Estimated by a model fitted to DFT

formula, method, remark, work of interfacial separation [J/m²]
Pm-3m KMgH3(110)/Fm-3m CaF2(111) stack, ML-predicted r2SCAN+rVV10, -, 0.53
F-43m TiCoSb(110)/R3m MoS2(0001) stack, ML-predicted r2SCAN+rVV10, -, 0.78
Pm-3m ThRh3(100)/Pnma CaSc2O4(100) stack, ML-predicted r2SCAN+rVV10, this method failed a lab check: work of separation, 1.24
I222 Ag2BaSnSe4(001)/R-3m RbTmO2(10-14) stack, ML-predicted r2SCAN+rVV10, -, 0.54